These calculated values have been blurred a little, so none is exact

HfZrO4 in Pc, substitutional F on the O sublattice next to N on the O site, an ordered alloy by approximate HSE06 => location of ε(+4/+2) above the valence band edge 1.61 eV